Estimates for ideal, clean interfaces

| formula | method | remark | separation work [J/m^2] |
|---|---|---|---|
| rock-salt PaN (100)/tetragonal ZnGa₂Se₄ (100) | surrogate r2SCAN+rVV10 | this method failed a lab check: work of separation | 1.1 |
| 1T-PdTe₂ (0001)/trigonal ZrTe₂ (0001) | surrogate r2SCAN+rVV10 | - | 0.4 |